Zr₄CoAg₆Au (Amm2, orthorhombic) by ML-DFT-r2SCAN => interband part of Im ε(ω) at a photon energy of 5 eV 7.4
ZrTeS₄ (Pmn2₁, orthorhombic) by ML-r²SCAN+SOC => linear spin-splitting coefficient of the conduction band 0.162 eV Å
zircon-type terbium orthovanadate by ML-DFT-r2SCAN => wavenumber ν̃ of the most intense IR line 805 1/cm
Cu(001) coating on NaF(001) (rock salt type) by ML-r²SCAN+rVV10 => interfacial separation 2.6 angstrom
Ga₂SbP(102) surface (I-42d, tetragonal) by ML-DFT-r2SCAN => predicted surface band gap 0.9 eV
CaBr2·2H2O (C2/m) by ML-r²SCAN+rVV10 => volume 16 Å³/atom
K2BaCaF6 (P21/c) by ML-r²SCAN shifted to the HSE06 gap => refractive index in the long-wavelength limit 1.42
Zn₆Ga₅Ge (Cmmm, orthorhombic) by ML-DFT-r2SCAN => volume 16 Å³/atom
PdIn₆Ga₂O₈ (Fm-3m, cubic) by ML-DFT-r2SCAN => elastic constant C11 216 GPa
Sr₃MgAu (Cm, monoclinic) by ML-DFT-r2SCAN => elastic constant C44 10 GPa
orthorhombic Cr₃C₂(001) on top of cubic TaC(100) by ML-r²SCAN+rVV10 => d_min (film–substrate) 2.0 angstrom
Ca₂SnO₃ (Immm, orthorhombic) by ML-r²SCAN shifted to the HSE06 gap => 589 nm absorption coefficient due to k-conserving transitions 1 per μm
NiRh₄ZnAl₂ (P4/mmm, tetragonal) by ML-DFT-r2SCAN => spin-orbit-corrected cohesive energy E_coh 5.0 eV atom⁻¹
hexagonal CuI(11-20) on top of cubic SrO(100) by ML-r²SCAN+rVV10 => interface dipole Δ 1.7 eV
K2WSe3S (P21) by ML-r²SCAN shifted to the HSE06 gap => photon energy at which the direct absorption coefficient reaches 10 μm⁻¹ 2.5 eV
CsNaPuCl₆ (P-31c, trigonal) by ML-r²SCAN+rVV10 shifted to the HSE06 gap => 589 nm absorption coefficient due to k-conserving transitions 0 per μm
La3N2At3 (Cmcm) by ML-r²SCAN+SOC => E_g (r2SCAN+SOC) 1.6 eV
Ca₅Ag₄Zn (P4/mmm, tetragonal) by ML-DFT-r2SCAN => R(633 nm) 64 %
NaSnF₅ (C2/c, monoclinic) by ML-r²SCAN shifted to the HSE06 gap => refractive index in the long-wavelength limit 1.38
KThAsSe (R3m), Br on Se's site by ML-DD-RSH-CAM (remark: further charges may be stable) => (0/-) acceptor level below the conduction band 0.0 eV
BaLa2S4 (Pnma) by ML-r²SCAN+rVV10 shifted to the HSE06 gap => maximum theoretical PV efficiency for a 0.5-micrometer-thick absorber (direct absorption only) 3 %
Y₃₆W₅MoO₇₂ (P-1, triclinic), at 300 kelvin by ML-DFT-r2SCAN => ω at 90% κ_ph accumulation 146 1/cm
Ti₅O₉ (P-1, triclinic) by ML-r²SCAN+U => Young's modulus E 231 GPa
CuNiO₂ (P-4m2, tetragonal) by ML-r²SCAN+rVV10 => reflectance trough wavelength 484 nm
CsSc₄As₂S₃ (P-6m2, hexagonal) by ML-r²SCAN+rVV10 => volume 23 Å³/atom
Cs₂Au₅In₈ (P3m1, trigonal) by ML-DFT-r2SCAN => electronic density of states at the Fermi level N(E_F) 0.34 per eV per atom
Y6Mg5Ge (Cmmm) by ML-DFT-r2SCAN => resistivity–mean free path product along the worst axis 28 ×10⁻¹⁶ Ω m²
RaTeO4 (Ia-3) by ML-r²SCAN shifted to the HSE06 gap => predicted absorption threshold measured from the band-gap energy 0.66 eV
HfTa3Zn3Pt12C (P-6m2) by ML-DFT-r2SCAN => unscreened free-carrier plasma energy ħω_p 2.7 eV
NpVO4F (C2/m) by ML-r²SCAN shifted to the HSE06 gap => 589 nm birefringence 0.18
hexagonal PrBr₃(10-11)/orthorhombic CaSO₄(100) heterojunction by ML-r²SCAN+rVV10 with HSE06 band edges (remark: 4f levels left out) => band offset CBM(PrBr₃) − CBM(CaSO₄) -2.4 eV
Al3H7S (P3m1) by ML-r²SCAN+rVV10 => energy separation between the two highest valence bands 0.04 eV